{"compound": "tantalum indium selenide Ta4InSe7", "space_group": "P-3m1, no. 164", "method": "ML-r2SCAN+rVV10", "ωp [eV]": 2.20}
{"compound": "LaYPdSe3", "space_group": "P21/m", "method": "ML-PBEsol", "elastic shear modulus [GPa]": 27.4}
{"compound": "Os3Fe13", "space_group": "Amm2", "system": "(211) surface", "method": "ML-r2SCAN", "surface energy γ [J m-2]": 2.77}
{"compound": "β-Al0.25In0.25Ga1.5O3/β-Al1.25In0.5Ga0.25O3 heterostructure on β-Al0.5Ga1.5O3(010)", "method": "an ML model of a dielectric-dependent hybrid with spin–orbit coupling", "remark": "this method failed a lab check", "VBO (β-Al0.25In0.25Ga1.5O3 relative to β-Al1.25In0.5Ga0.25O3) [eV]": 0.15}
{"compound": "Cr in Cu at 750 K", "method": "ML-r2SCAN", "Gibbs energy of GB segregation [eV]": -0.30}
{"compound": "amorphous Sb31Ta26S23Te20", "method": "ML-r2SCAN+rVV10", "remark": "a learned potential made the glass", "formation energy [eV atom⁻¹]": -0.31}
{"compound": "manganese hafnium sulfide MnHf4S8", "space_group": "F-43m, no. 216", "method": "ML-r2SCAN", "formation enthalpy [eV atom⁻¹]": -1.65}
{"compound": "Lu7Y8HfO16(O2)8", "space_group": "Cm, no. 8", "method": "ML-r2SCAN", "formation enthalpy [eV atom⁻¹]": -3.30}
{"compound": "amorphous (Ta2O5)0.75(Y2O3)0.16(Al2O3)0.09", "method": "ML-r2SCAN with HSE06's shift", "remark": "a learned potential made the glass; this method failed a lab check", "estimated Tauc gap [eV]": 4.78}
{"compound": "strontium magnesium germanide SrMgGe", "space_group": "P4/nmm, no. 129", "system": "strontium–magnesium anti-site defect pair, charge: 0", "method": "ML-r2SCAN", "defect formation energy E_form of a closely spaced antisite pair [eV]": 2.53}
{"compound": "Sr2Ca2Mg17ScRh", "space_group": "P4/mmm, no. 123", "method": "ML-r2SCAN", "elastic shear modulus [GPa]": 19.7}
{"compound": "Fe4Ni5Al3 intermetallic", "space_group": "P3m1, no. 156", "system": "(11-21) facet", "method": "ML-r2SCAN", "surface energy γ [J m-2]": 2.22}